| Crystal | Symmetry | Case | Method | Remark | Result |
|---|---|---|---|---|---|
| a-Si$_{0.38}$Sc$_{0.31}$Al$_{0.21}$Ti$_{0.1}$O$_{x}$ | - | - | an ML model of a learned potential | - | density 2.90 g/cm³ |
| AgIn$_{3}$Cd$_{6}$Be$_{2}$Te$_{10}$P$_{2}$(114) | P$\bar{4}$m2, no. 115 | - | ML-r²SCAN | - | surface energy 0.35 J/m² |
| GaIn$_{2}$MnO$_{6}$ | P$\bar{6}$m2, no. 187 | - | ML-r2SCAN+U | - | hole mass 3.8 m_e |
| Sr$_{2}$H$_{14}$C$_{16}$S$_{2}$O$_{17}$ | Pmmn, no. 59 | - | ML-HSE | - | predicted band gap 3.44 eV |
| AlGaSb (Al content 31.25%)–In$_{0.8125}$Ga$_{0.1875}$As$_{0.75}$Sb$_{0.25}$ heterointerface, (001) orientation, at the in-plane lattice constant of Al$_{0.5}$Ga$_{0.5}$Sb | - | - | ML-HSE06 + spin-orbit coupling | this method failed a lab check | hole barrier from the first layer into the second 0.21 eV |
| V$_{2}$In$_{2}$Te$_{7}$ | Ibca, no. 73 | - | ML-HSE06, on the structure from r2SCAN+U | - | electronic permittivity 12.7 |
| InFeO$_{3}$ | P$\bar{4}$, no. 81 | - | ML-r²SCAN | - | electronic permittivity by r2SCAN 5.33 |
| aktashite (Hg$_{3}$Cu$_{6}$As$_{4}$S$_{12}$) | - | N dopant on a S site (NS) | ML-r2SCAN with HSE06 band edges | further charges may be stable | transition level above valence band (0/-1) 0.02 eV |
| Zn4Se3S | R3m | Ni on Zn's site, in the growth that favours it most | ML-r2SCAN with HSE06 band edges | further charges may be stable | formation energy with Fermi level in mid gap 0.41 eV |
| maricite-type VMgAgO$_{4}$ | - | Si dopant on a vanadium site (Si$_\text{V}$) | ML-HSE | further charges may be stable | transition level above valence band (+1/0) 0.12 eV |
| In0.1875Ga0.8125P/Cd0.375Mg0.625S0.0625Se0.9375 on GaSb(001) | - | - | ML-HSE06 + spin-orbit coupling | this method failed a lab check | hole barrier from the first layer into the second 1.23 eV |
| MgUB2O7 | Pbcm | (011) surface | ML-r²SCAN | - | ionization potential 7.37 eV |